Machine-learning estimates, not calculations

{"formula": "tetragonal rutile SnO2", "case": "tin vacancy next to phosphorus on the oxygen site", "xc": "surrogate HSE", "pairing energy (> 0 is attractive) for P(O)^{3+} + V(Sn)^{0} -> (P(O)–V(Sn))^{3+} [eV]": 7.37}